CaY2TiO6 [Cmcm], (010) surface, from the bulk band edges by ML-HSE06 hybrid DFT => VBM depth below vacuum 6.48 eV
cubic Li2MgSi [No. 215], Co_Li, defect formation energy minimized over growth conditions by ML-r²SCAN with HSE06 band edges (remark: further charges may be stable) => energy of defect formation with the Fermi level at the gap centre 1.33 eV
tetragonal MgIn2SnAs4 [No. 121], Ge_Sn by ML-HSE06 hybrid DFT (remark: further charges may be stable) => (+1/0) donor level above the valence band 0.01 eV
orthorhombic LaBr2F [No. 62] by ML-r²SCAN and r²SCAN+rVV10 => electronic part of the relative permittivity (ε_el) 3.74
orthorhombic CoRhIrS4 [No. 74] by ML-HSE06 hybrid DFT => estimated band gap E_g 1.18 eV
Rh4NiIr5 [Amm2], (151) surface by ML-r2SCAN meta-GGA => surface formation energy 2.51 J m-2
rhombohedral Cd5In6Cu5Si3Rh [No. 146] by ML-r2SCAN meta-GGA => estimated band gap E_g 0.00 eV
tetragonal ordered In0.75Al0.25P(102) surface [No. 121] by ML-r²SCAN+rVV10 => VBM depth below vacuum 5.63 eV